Neural-network predictions for known or invented materials (not first-principles results)

- PtTe2 monolayer on a TaC (100) electrode: ML-r²SCAN+rVV10 with HSE06 band edges (remark: this method failed a lab check) Schottky barrier to the conduction band 0.53 eV
- Mg2La on diamond (100): ML-r²SCAN with HSE06 band edges (remark: this method failed a lab check) Schottky barrier to the conduction band 4.35 eV
- non-crystalline CuTaLaZr (atomic ratio Cu:Ta:La:Zr = 45:25:25:5): ML-r2SCAN meta-GGA (remark: a learned potential made the glass) formation energy per atom (E_form) 0.10 eV per atom
- ZrB7N8 (C2), interchange of one B atom and one Zr atom, charge: 0: ML-r2SCAN meta-GGA energy cost of swapping two nearby atoms 2.92 eV
- ZnHgTe2 (Pna2_1), neutral Te vacancy (V(Te)), Te-rich: ML-r2SCAN meta-GGA energy of formation 1.83 eV
- Rb3K(AlF4)4 (Pm): ML-HSE06 hybrid DFT predicted electronic band gap 9.41 eV
- Cs2ZrCl6 (110) contacted by Bi (0001): ML-r²SCAN+rVV10 with HSE06 band edges (remark: this method failed a lab check) Schottky barrier to the conduction band 0.79 eV
- BaZnSbF7 (P2_1/c), at 300 K: ML-r2SCAN meta-GGA kL (no isotope scattering) 0.86 W/(m·K)
- ZrSe2 monolayer on a Ni (111) electrode: ML-r²SCAN+rVV10 with HSE06 band edges (remark: this method failed a lab check) Schottky barrier to the conduction band 0.30 eV
- ScCsTe2 (P-42_1m): ML-r²SCAN+rVV10 (remark: without LO-TO splitting) ω_max(Γ) 236 cm⁻¹
- YbRbS2(0001) surface (R-3m), from the bulk band edges: ML-HSE06 hybrid DFT valence band maximum below the vacuum level 2.23 eV
- Ti2RhIn(001) surface (P4/mmm): ML-r2SCAN meta-GGA E_vac − EF 4.06 eV
- GeAsSe glass (atomic ratio Ge:As:Se = 18:9:73): ML-r²SCAN+D3 (remark: a learned potential made the glass) predicted band gap Eg excluding band-tail states 1.78 eV
- Ag2Ni2ThSiO4(AsO4)2(110) surface (C2/c): ML-r2SCAN meta-GGA valence band maximum below the vacuum level 5.69 eV
- Cs2TeI2F4 (Pca21): ML-r²SCAN+rVV10 E_form -2.07 eV per atom
- CsBeVS3(11-20) surface (R3m): an ML model of the study of adsorption in HSE06+D4 (starting from r²SCAN's structures) adsorption energy of hydrogen from HSE06 with the D4 dispersion correction 0.09 eV